Estimates, from a fitted model

For each compound: ML-estimated refractive index; ML-estimated modulus of rigidity [GPa]; ML-estimated thermal conductivity [W m⁻¹ K⁻¹]
CrFe₂RuO₆ | 2.80, 74, 6.7
CuSn₀.₁₅H₄Pb₁.₈₅Cl₂O₄ | 1.90, 15.1, 1.39
AgAu₂Cl₇ | 2.19, 7.3, 0.73
KFeGe₀.₀₁Si₂.₉₉O₈ | 1.60, 27.5, 3.06
Rb₂NaInCl₆ | 1.61, 11.4, 0.94
Hg₁₀Br₄Cl₆O₂₉ | 1.82, 10.9, 0.73
(NH₄)₂SnF₆ | 1.44, 13.1, 1.95
Ba₂TmSb₄IO₁₃ | 1.93, 39.1, 1.89